# Approximate values from a learned model for materials that may not exist

GeLuMn$_2$Si$_4$Ta$_6$ (space group No. 38) / ML-r2SCAN / compression modulus: 183 GPa
Mn$_2$Pt$_5$Rh (space group No. 55) / ML-PBEsol / compression modulus: 242 GPa
Hg$_2$RbSe$_4$ (space group No. 10) / ML-r2SCAN / compression modulus: 17 GPa
BaLa$_4$S$_6$ (space group No. 63) / ML-r2SCAN / compression modulus: 61 GPa
P$_3$SnY$_4$ (space group No. 139) / ML-r2SCAN+rVV10 / compression modulus: 82 GPa
C$_2$CsFe$_2$O$_{12}$Sn$_2$Tl (space group No. 146) / ML-r2SCAN+U+rVV10 / compression modulus: 71 GPa
CaZn2Ti2O7 (space group Imm2) / ML-r2SCAN / compression modulus: 136 GPa
Cu7Ga4B (space group P-1, No. 2) / ML-r2SCAN / compression modulus: 129 GPa
Pd$_4$PtSc$_5$ (space group No. 123) / ML-r2SCAN / compression modulus: 128 GPa
MnO$_3$Sr$_2$ (space group No. 62) / ML-PBEsol / compression modulus: 94 GPa
Ba$_3$OSn (space group No. 74) / ML-r2SCAN+rVV10 / compression modulus: 41 GPa
Ti$_6$C$_5$H (space group No. 12) / ML-r2SCAN+D4 / compression modulus: 238 GPa
YAg3Al2 (space group Cmmm) / ML-r2SCAN / compression modulus: 99 GPa
HfN$_6$Sc$_5$ (space group No. 12) / ML-r2SCAN / compression modulus: 225 GPa
Mg2TaO4 (space group Pnnm) / ML-r2SCAN / compression modulus: 155 GPa
TmCo3Sn (space group Pm-3m, No. 221) / ML-r2SCAN / compression modulus: 119 GPa